Neural-network predictions for real and hypothetical materials (not calculations)

[an ML model of a dielectric-dependent hybrid with spin–orbit coupling] Ba0.5Sr0.5Hf0.75Ti0.25O3/KNbO3, strained to Ba0.5Pb0.5HfO3 (001) (remark: this method failed a lab check): hole barrier from the first layer into the second = -0.47 eV